Machine-learning estimates, not calculations

{"compound": "rhombohedral alumina (0001) with a rock-salt potassium hydride (100) overlayer", "method": "ML-predicted r²SCAN+rVV10", "work of separation [J/m²]": 1.51}